orthorhombic Sr$_{2}$Al$_{2}$O$_{5}$ (Fmmm, orthorhombic) by ML-r²SCANh → predicted band gap 4.3 eV
I4/mcm BaTe$_{2}$(100)/Pm$\bar{3}$m BaSnO$_{3}$(100) by ML-r²SCAN+rVV10 with HSE06 band edges → VBM of BaTe$_{2}$ relative to BaSnO$_{3}$ 3.3 eV
YAlTeO6 (P-31c) by ML-r2SCAN (remark: without LO-TO splitting) → highest Γ-point phonon frequency 776 cm-1
HfNbC (Pmn21) by ML-PBEsol → shear modulus G 108 GPa
Sr6Sn2NF (Fm-3m), (111) surface by ML-r²SCAN+rVV10 → surface energy per unit area 0.9 J/m2
monoclinic HgC$_{4}$N$_{3}$H$_{5}$Cl$_{2}$ (P2$_{1}$/m, monoclinic) by ML-HSE06 → predicted band gap 3.8 eV
Sb(0001)/1L-MoSi$_{2}$N$_{4}$ contact by ML-r²SCAN+rVV10 → unrelaxed separation energy per unit area 0.2 J/m2
Pnma TiSi(001) on I41/amd ScVO4(101) by ML-r²SCAN+rVV10 (remark: this method failed a lab check) → work of separation per unit area 1.4 J/m2
triclinic Gd$_{4}$PdHf$_{2}$O$_{12}$ (P$\bar{1}$, triclinic) by ML-HSE06 → predicted band gap 3.1 eV
amorphous Ta39Zr24Ni21Hf16 oxide by ML-r²SCAN+rVV10 (remark: a learned potential made the glass) → ΔE$_{f}$ -3.1 eV/atom
AlCr3Te6 (I41/amd) by ML-HSE06+D3 → predicted band gap 0.0 eV
amorphous Hf93Sn7 oxynitride with 60% N by ML-r²SCAN+rVV10 (remark: a learned potential made the glass) → Young's modulus E 164 GPa